Approximate values from a learned model for materials that may not exist (not simulated directly)

Crystal  Functional  Remark  Ideal work of separation [J m⁻²]
F-43m AlP(110) on R-3m KPrS2(10-14)  ML-r²SCAN+rVV10  this method failed a lab check  0.62
tetragonal TiH<sub>2</sub> (101)/L10 MnPt (101) interface  ML-r²SCAN+rVV10  this method failed a lab check  2.70
cubic AlP (110)/delafossite PtCoO<sub>2</sub> (0001) interface  ML-r²SCAN+rVV10  this method failed a lab check  4.39
orthorhombic Sr<sub>3</sub>As<sub>4</sub> (010)/cubic GaAs (110) interface  ML-r²SCAN+rVV10  this method failed a lab check  0.73
cubic GaAs (110)/B<sub>2</sub>Ga<sub>4</sub>O<sub>9</sub> (100) (Pbam) interface, lattice match 2  ML-r²SCAN+rVV10  this method failed a lab check  0.99
tetragonal CsAgO (101)/cubic BAs (110) interface  ML-r²SCAN+rVV10  this method failed a lab check  0.31
orthorhombic ZrGe<sub>2</sub> (010)/cubic InP (110) interface  ML-r²SCAN+rVV10  this method failed a lab check  1.69
P21/m ZrTe3(001) on P42/mnm ZnF2(100)  ML-r²SCAN+rVV10  this method failed a lab check  0.25
Pm-3m LaPb3(110) on Cmcm ScGe2(010), fit 2  ML-r²SCAN+rVV10  this method failed a lab check  1.93
Cmcm NbB(001) on P42/nmc ZrO2(101)  ML-r²SCAN+rVV10  this method failed a lab check  2.11
orthorhombic Nb<sub>2</sub>B<sub>3</sub> (010)/cubic CdTe (110) interface  ML-r²SCAN+rVV10  this method failed a lab check  1.92
bcc V (100)/hexagonal Sm (0001) interface  ML-r²SCAN+rVV10  this method failed a lab check  2.76
orthorhombic Si<sub>2</sub>N<sub>2</sub>O (100)/rhombohedral LiRhO<sub>2</sub> (10-14) interface  ML-r²SCAN+rVV10  this method failed a lab check  2.28
Fm-3m LaN(100) on Fm-3m GeTe(111)  ML-r²SCAN+rVV10  this method failed a lab check  1.11
palmierite-type Ba<sub>3</sub>P<sub>2</sub>O<sub>8</sub> (0001)/cubic CoSi<sub>2</sub> (110) interface  ML-r²SCAN+rVV10  this method failed a lab check  0.34
cubic TlBr (100)/fcc Cu (110) interface, lattice match 4  ML-r²SCAN+rVV10  this method failed a lab check  0.85
Fm-3m HfB12(110) on Ia-3 Y2O3(110)  ML-r²SCAN+rVV10  this method failed a lab check  2.50
cubic Laves phase PrPt<sub>2</sub> (110)/rhombohedral InGaZnO<sub>4</sub> (11-20) interface  ML-r²SCAN+rVV10  this method failed a lab check  2.32
Pm-3m LuMg(110) on P42/mnm RuO2(110)  ML-r²SCAN+rVV10  this method failed a lab check  5.57
orthorhombic KAs (001)/tetragonal Sr<sub>3</sub>Ti<sub>2</sub>O<sub>7</sub> (001) interface  ML-r²SCAN+rVV10  this method failed a lab check  0.36
orthorhombic HfSi (001)/monoclinic B<sub>4</sub>C (010) interface, lattice match 2  ML-r²SCAN+rVV10  this method failed a lab check  3.45
hexagonal Be (0001)/orthorhombic BaCl<sub>2</sub> (101) interface  ML-r²SCAN+rVV10  this method failed a lab check  0.34
trigonal GeO<sub>2</sub> (10-11)/cubic RbCaF<sub>3</sub> (100) interface  ML-r²SCAN+rVV10  this method failed a lab check  1.08
I4/mmm NbPd3(001) on I41/a SrZnF4(001)  ML-r²SCAN+rVV10  this method failed a lab check  1.75
P213 RuGe(100) on Cmcm SrSn(010)  ML-r²SCAN+rVV10  this method failed a lab check  1.82
antifluorite K<sub>2</sub>S (110)/orthorhombic AlGaN<sub>2</sub> (010) [wurtzite (10-10)] interface  ML-r²SCAN+rVV10  this method failed a lab check  0.91
P4/nmm LaCuOS(001) on Pmn21 Cu3AsS4(110)  ML-r²SCAN+rVV10  this method failed a lab check  1.08
bcc V (110)/hexagonal AlN (10-10) interface  ML-r²SCAN+rVV10  this method failed a lab check  3.14
cubic RbAu (100)/hexagonal MoSe<sub>2</sub> (0001) interface  ML-r²SCAN+rVV10  this method failed a lab check  0.37
cubic ZnSe (100)/cubic LaPd<sub>3</sub> (111) interface  ML-r²SCAN+rVV10  this method failed a lab check  1.76
tetragonal Mo<sub>3</sub>B<sub>2</sub> (110)/rhombohedral PdCoO<sub>2</sub> (0001) interface  ML-r²SCAN+rVV10  this method failed a lab check  5.75
pyrite-type PdSb<sub>2</sub> (100)/rhombohedral RhF<sub>3</sub> (01-12) interface  ML-r²SCAN+rVV10  this method failed a lab check  1.40